Compound	Symmetry	Case	Functional	Remark	Result
Ge1 In2 Sr3 (021)	Cmcm, no. 63	-	ML-RPBE	-	H adsorption energy (RPBE) -0.30 eV
C17H10ClN3O2	P-1	-	ML-r²SCAN+rVV10	-	me* 6.9 m0
Ni4 V1 Zn3	I4/mmm, no. 139	-	ML-r2SCAN meta-GGA	without LO-TO splitting	ω_max(Γ) 280 cm^-1
Zn22.2In12.4Ga9.8O55.6 glass	-	-	ML-r2SCAN meta-GGA	a learned potential made the glass	static dielectric constant 13.6
Fm-3m Au(111) on P42/mnm MgF2(100), fit 2	-	-	ML-r²SCAN+rVV10	this method failed a lab check	interface separation energy 0.33 J/m²
Ag1 Cu1 P2 Sr2 (50-52)	P-6m2, no. 187	from the bulk band edges	ML-r2SCAN meta-GGA	-	ionization potential 2.78 eV
BL HfTiSe4	-	-	ML-r²SCAN+rVV10	this method failed a lab check	separation work 0.306 J/m²
ZrGa2 on 3C-SiC(110)	-	-	ML-r²SCAN with HSE06 band edges	this method failed a lab check	n-type SBH 0.61 eV
Mg2Cd(SeO4)2·2H2O	P21/c, no. 14	-	ML-HSE06 hybrid DFT	-	estimated energy gap 5.64 eV
Al4 Cs1 Te2 Y3	P-6m2, no. 187	-	ML-r2SCAN meta-GGA	-	shear modulus 30.5 GPa
Ac2 Ba1 Te5 Zn1	I4/mcm, no. 140	tellurium antisite on the actinium site (Te_Ac)	ML-HSE06 hybrid DFT	further charges may be stable	(0/+) level relative to the valence band maximum 0.43 eV
K2LiPuAgSe4	Cc	-	ML-r²SCAN+rVV10	-	shear modulus 15.4 GPa
Al2 Cu2 N10 Si4 Sn1	P2/c, no. 13	-	ML-r²SCAN+rVV10	-	average LTC at 300 K excluding isotope scattering, from r2SCAN Boltzmann transport calculations 18.2 W/mK
Br8 Cl3 Tl3	C2/c, no. 15	-	ML-HSE06 hybrid DFT	-	estimated energy gap 2.23 eV
O6 Sc3 W1	R3, no. 146	-	ML-HSEsol	-	E_f -3.23 eV/atom
In0.125Al0.6875Ga0.1875N/In0.125Al0.875N on Mg0.125Zn0.875O(10−10)	-	-	ML-HSE06+SOC	this method failed a lab check	conduction band offset Ec(second layer) − Ec(first layer) 0.20 eV
Cl1 O3 Sb1 Te1	Pnma, no. 62	-	ML-r²SCAN+rVV10	-	estimated energy gap 3.67 eV
amorphous HfO2 covered by CaLa, with 2 O/nm² at the interface	-	-	ML-r2SCAN meta-GGA	a learned potential made the glass	unrelaxed W_sep 3.29 J/m²
ZnTe–Al0.3125In0.6875P heterointerface grown on InP(001)	-	-	ML-HSE06+SOC	this method failed a lab check	valence band offset Ev(first layer) − Ev(second layer) 0.61 eV
MoN(10-10)/TiCoSb(110) Schottky contact	-	-	ML-r²SCAN+rVV10 with HSE06 band edges	this method failed a lab check	n-type SBH 0.53 eV
Ce1 O16 Th1 Ti6	Cm, no. 8	-	ML-r2SCAN meta-GGA	-	bulk modulus K 168 GPa
C3H8BrNaO6S	P21/c, no. 14	-	ML-r²SCAN+rVV10	-	mh* 10.7 m0
Bi1 Cl6 K1 Tl2	R3, no. 146	-	ML-HSE06 hybrid DFT	-	estimated energy gap 4.52 eV
BaLaGa6	P63/mmc	-	ML-r2SCAN meta-GGA	-	estimated energy gap 0.00 eV